Estimates for ideal, clean interfaces

film of Fe₄N(111) on FePt(101) by surrogate r²SCAN+rVV10 -> ideal work of separation (W_sep) 5.08 J/m²
I4/mmm Bi2O2Se(103) on P-3m1 Ag2BaS2(0001) by surrogate r²SCAN+rVV10 -> ideal work of separation (W_sep) 0.76 J/m²
CuPd(110) on top of fluorite-structured ThO₂(111) by surrogate r²SCAN+rVV10 (remark: this method failed a lab check: a work of adhesion's change between two substrates) -> separation work 1.15 J/m²
film of tetragonal PbTiO₃(210) on ZnTe(110) by surrogate r²SCAN+rVV10 -> ideal work of separation (W_sep) 0.7 J/m²
film of CoSn₂(100) on Hf(0001) by surrogate r²SCAN+rVV10 -> ideal work of separation (W_sep) 2.79 J/m²
film of Zr(0001) on NdCd(110) by surrogate r²SCAN+rVV10 -> ideal work of separation (W_sep) 2.55 J/m²
Pt(001) on top of zircon-structured ZrSiO₄(101) by surrogate r²SCAN+rVV10 (remark: this method failed a lab check: a work of adhesion's change between two substrates) -> separation work 1.51 J/m²
film of TiAlN₂(110) [rock salt (100)] on BaMgF₄(010) by surrogate r²SCAN+rVV10 (remark: this method failed a lab check: work of separation) -> ideal work of separation (W_sep) 0.61 J/m²
film of V₃B₄(110) on Ag₂GeS₃(110) by surrogate r²SCAN+rVV10 (remark: this method failed a lab check: work of separation) -> ideal work of separation (W_sep) 2.14 J/m²
I4/mmm La2BiO2(101) on P4/mbm Ta3B2(100) by surrogate r²SCAN+rVV10 -> ideal work of separation (W_sep) 2.16 J/m²
film of Ru(101̄0) on NbSi₂(0001) by surrogate r²SCAN+rVV10 -> ideal work of separation (W_sep) 5.51 J/m²
Nb(110) on top of B-type pentoxide-structured Ta₂O₅(111) by surrogate r²SCAN+rVV10 (remark: this method failed a lab check: a work of adhesion's change between two substrates) -> separation work 2.14 J/m²
film of Ag(111) on HfSiS(001) by surrogate r²SCAN+rVV10 -> ideal work of separation (W_sep) 0.83 J/m²
film of PdSe₂(001) on monoclinic Al₂O₃(100) by surrogate r²SCAN+rVV10 -> ideal work of separation (W_sep) 0.41 J/m²
film of Zr₂Se(100) on IrSi(011) by surrogate r²SCAN+rVV10 -> ideal work of separation (W_sep) 2.22 J/m²
film of KPrO₂(0001) on CaO₂H₂(0001) by surrogate r²SCAN+rVV10 -> ideal work of separation (W_sep) 0.53 J/m²